Calculated results with some random noise added

Q: What does approximate HSE06 give for the nearest-neighbour pair of substitutional Al on the Si site and the F interstitial in Si-I?
A: The binding energy with pair and constituents neutral is 2.15 eV.

Task: estimate the approximate HSE06 result for substitutional Ga on the Zr site as a nearest neighbour of the Hf-on-Zr substitution in monoclinic ZrO2 (remark: the host may rearrange around Ga_Zr–Hf_Zr(+1); the host may rearrange around Ga_Zr(+1)).
Answer: pair binding energy (Ga_Zr(+1) + Hf_Zr(0) → Ga_Zr–Hf_Zr(+1)) 0.21 eV

Q: What does approximate HSE06 give for a complex of Be substituting for Ga and a missing Ga atom in wurtzite GaN (remark: Be_Ga–v_Ga can rearrange into a lower defect)?
A: The pair binding energy for a Fermi level at mid-gap is 0.02 eV.

Q: What does approximate HSE06 give for substitutional N on the O sublattice next to Ti in place of one In atom in bixbyite In2O3?
A: The energy lowering upon pairing, N_O(+2) + Ti_In(+1) → N_O–Ti_In(+3) is 0.36 eV.